| Compound | Space group | Case | Theory | Result |
|---|---|---|---|---|
| CdCo₂GeS₄ | Pna2₁ | (210) face, from the bulk band edges | ML-HSE | ionization potential 6.2 eV |
| Nb₈Ba₅RbKO₂₆ | P2 | - | ML-r²SCAN | estimated band gap 2.3 eV |